monoclinic Ag2TeO3 (P21/c, no. 14) was studied in ML-r2SCAN+rVV10, where its bandgap calculated with spin–orbit coupling (SOC) equals 2.09 eV.